Machine-learning estimates, not calculations

When Mn_Si–C_O in zircon-type HfSiO4 is calculated with ML-predicted HSE06 (remark: shallow levels aren't counted), the trap level Et − Ev (+1/0) is 3.58 eV.

When Sc_Zn–Ge_Zn in B4 ZnO is calculated with ML-HSE06 (remark: shallow levels aren't counted), the trap level Et − Ev (+2/+1) is 1.95 eV.